## Bi$_{2}$N$_{2}$Cu (P4/mbm, tetragonal)
ML-r2SCAN results
RMS Fermi velocity: 6.74 ×10⁵ m/s

## Pd$_{2}$Si$_{3}$Bi$_{2}$ (P$\bar{3}$1m, trigonal)
ML-r2SCAN results
RMS Fermi velocity: 8.6 ×10⁵ m/s